Sn(100)/ZnO(11−20) / ML-r2SCAN+rVV10 with HSE06 band edges / electron barrier: -0.14 eV
dysprosium hafnium vanadium oxide Dy2Hf2V2O13 [Fd-3m, No. 227] / ML-r2SCAN+rVV10 / bulk modulus: 175 GPa
amorphous Mg53Se44Ti3 oxide / an ML model of a learned potential / density: 3.49 g/cm³
I7Nb3S [C2/m, No. 12] / ML-r2SCAN / shear modulus: 12.3 GPa
AsCs3F11LaLi2(111) surface [Pm, No. 6] / ML-r2SCAN / ionization energy: 5.77 eV
amorphous Ga49N29Ge22 oxide / ML-r2SCAN+rVV10 (remark: a learned potential made the glass) / formation energy: -1.78 eV/atom
rubidium indium tin telluride RbInSn2Te6 [Cc, No. 9] / ML-HSEsol / static permittivity: 11.7
β-Al1.25In0.5Ga0.25O3/β-(AlxGa1−x)2O3 (x = 0.375) grown on β-Al1.25In0.25Ga0.5O3(010) / an ML model of a dielectric-dependent hybrid + SOC (remark: this method failed a lab check) / electron barrier from the first layer into the second: 0.45 eV
Co-Sn-Al compound Co15SnAl4 [P4/mmm, No. 123] / ML-r2SCAN / predicted band gap: 0.00 eV
largely disordered LaTa in contact with a-ZrO2 / ML-r2SCAN (remark: a learned potential made the glass) / unrelaxed work of separation: 4.13 J/m²
rubidium sodium mercury fluoride Rb2Na4Hg3F12 [Fd-3m, No. 227] / ML-r2SCAN+rVV10 / hole mass: 5.3 m_e
H32C17N4O15 [P1, No. 1] / ML-r2SCAN+rVV10 / energy of formation: -0.61 eV/atom